Machine-learning estimates, not calculations

We ran estimated r2SCAN on In migration by the vacancy mechanism in SiC [F-43m] (3C, on Si's site, paired with a vacancy of Si, charge -2) and found that its migration enthalpy is 3.98 eV.